# ML estimates for known or invented materials (not simulated directly)

ML-DFT (r2SCAN) run on La2Y6SiAs in R-3m finished: plasma energy = 1.80 eV